formula; space group; case; functional; remark; result
InxGa1−xAs (x = 0.5)–AlAs heterointerface, coherently strained to (001)-oriented GaSb; -; -; ML-HSE06 + SOC; this method failed a lab check; conduction band offset of AlAs with respect to In0.5Ga0.5As 0.70 eV
Bi2Ge2O7; I-42d, #122; Al-for-Ge substitution (AlGe); an ML model of the study of a defect (r2SCAN, against HSE06's band edges); further charges may be stable; defect formation energy E_f (EF at midgap, most favorable chemical potentials) -0.26 eV
Al2TaO5; Pnnm, #58; -; ML-r²SCAN; -; predicted VBM–CBM gap 0.95 eV
RaB2TeO6; R-3, #148; -; ML-r²SCAN; -; hole mass 3.3 m_0
La2MgPd3Ga4; P-4m2; -; ML-r²SCAN; -; formation energy from the elements -0.77 eV per atom
LaHf3Sc2Al12; P4/n; -; ML-r2SCAN, quasi-harmonic to first order; -; αV/3 at 300 K (r2SCAN) 10.3 ppm/K
non-crystalline 68.1TiO2-22HfO2-9.9Lu2O3 (mol%); -; -; ML-r2SCAN with HSE06's shift; "a learned potential made the glass; this method failed a lab check"; predicted Tauc-plot optical bandgap 4.19 eV
TiCu on top of Ga2AsP (110); -; -; ML-r²SCAN; -; interface energy E_int -0.25 J m⁻²
a-W44Ga33Si23; -; -; ML-r²SCAN; a learned potential made the glass; mass density (ρ) 11.91 g/cc
non-crystalline Si0.82La0.18O1.296N0.409; -; -; ML-HSE; a learned potential made the glass; predicted energy gap including band tails 4.61 eV
NdCdPO; P4/nmm; temperature: 300; ML-r²SCAN; -; lattice contribution to the thermal conductivity at 300 K (directional average, single isotope per element, r2SCAN + BTE) 5.7 W/m-K
Zn2Al2Ge2O; I4/mmm, #139; -; ML-HSE; -; predicted VBM–CBM gap 0.00 eV
VNiLa6; P4/mmm, #123; -; ML-r²SCAN; -; Drude plasma energy ħΩ_p 2.53 eV
Na2MgSnTe4; I222, #23; -; ML-r2SCAN+rVV10; -; predicted VBM–CBM gap 0.91 eV
TbTlSi2P2Cl6; P-1; -; ML-r2SCAN+rVV10; -; formation energy from the elements -1.48 eV per atom
BL TaOBr2; -; -; ML-r2SCAN+rVV10; this method failed a lab check; work of separation W_sep 0.234 J m⁻²